Machine-learning estimates, not calculations

At the ML-predicted r2SCAN+rVV10 level, Fm-3m TaC(100) on Cmc21 MoP2(010) shows a W_sep of 1.44 J m-2. According to ML-predicted r2SCAN+rVV10, P21/m NbSe3(001) on Fm-3m Rb2PtCl6(100) (remark: this method failed a lab check: work of separation) has a W_sep of 0.18 J m-2. At the ML-predicted r2SCAN+rVV10 level, P-6m2 ZrTe(11-20) on Pnma NiGe(101) shows a W_sep of 2.24 J m-2. At the ML-predicted r2SCAN+rVV10 level, tetragonal Tb2O2Te(102)/tetragonal BaO2(001) shows a W_sep of 0.93 J m-2. At the ML-predicted r2SCAN+rVV10 level, rhombohedral KHoS2(0001)/cubic Mg2Si(111) shows a W_sep of 0.31 J m-2. At the ML-predicted r2SCAN+rVV10 level, Fm-3m Cu(111) on Pnnm InS(010) (remark: this method failed a lab check: work of separation) shows a W_sep of 1.71 J m-2. At the ML-predicted r2SCAN+rVV10 level, cubic Ba3SnO(110)/rhombohedral perovskite LaCuO3(11-20) shows a W_sep of 1.96 J m-2. According to ML-predicted r2SCAN+rVV10, orthorhombic Cu3Sn(100)/monoclinic Pt3Si(11-1) has a W_sep of 3.05 J m-2.